amorphous Hf59Al31H10 oxynitride with 41% N by ML-r2SCAN+rVV10 (remark: a learned potential made the glass) -> mass per unit volume 7.90 g cm⁻³